Output of a DFT surrogate for materials that may not exist (not calculations).

compound & symmetry & case & method & E_form [eV] \\
\hline
bismuth vanadium tetraoxide & P21/m, monoclinic & Va_V^× center, V-rich & ML-r²SCAN+U & 11.41 \\